Crystal, Method, Remark, Electron barrier from the first layer into the second [eV]
interface of In0.1875Al0.1875Ga0.625N with MgZnO (18.75% Mg) on In0.0625Al0.9375N(0001), ML-HSE06 + SOC, this method failed a lab check, 0.20
interface of In0.6875Ga0.3125As0.5P0.5 with GaAsP (43.75% P) on GaAs(001), ML-HSE06 + SOC, this method failed a lab check, 0.51
interface of MgSeTe (93.75% Te) with CdTe on CdSe0.1875Te0.8125(110), ML-HSE06 + SOC, this method failed a lab check, -0.85
interface of SiGe (53.125% Ge) with Sn0.3125Zn0.6875 on Si0.5Ge0.5(001), ML-HSE06 + SOC, this method failed a lab check, 0.15
Hg0.3125Zn0.4375Cd0.25S/In0.0625Al0.375Ga0.5625As on GaAs(110), ML-HSE06 + SOC, this method failed a lab check, 0.96
interface of In0.1875Al0.4375Ga0.375As with MgSe on In0.375Al0.625As(001), ML-HSE06 + SOC, this method failed a lab check, 0.33
interface of SiGe (84.375% Ge) with SiGe (25% Ge) on Si0.25Ge0.75(001), ML-HSE06 + SOC, this method failed a lab check, -0.56
interface of ZnCdTe (6.25% Zn) with CdSTe (62.5% Te) on Al0.6875Ga0.3125Sb(001), ML-HSE06 + SOC, this method failed a lab check, -0.43
interface of In0.3125Al0.0625Ga0.625As0.8125Sb0.1875 with AlGaAs (25% Al) on GaAs(001), ML-HSE06 + SOC, this method failed a lab check, 0.35
InAs0.375P0.625/In0.1875Al0.8125As0.25Sb0.75 on GaP0.0625Sb0.9375(001), ML-HSE06 + SOC, this method failed a lab check, 1.06
interface of Al0.125Ga0.875As0.5625P0.4375 with GaAs on GaAs(001), ML-HSE06 + SOC, this method failed a lab check, -0.27
interface of GaAs with In0.4375Al0.125Ga0.4375P on GaAs(110), ML-HSE06 + SOC, this method failed a lab check, 0.28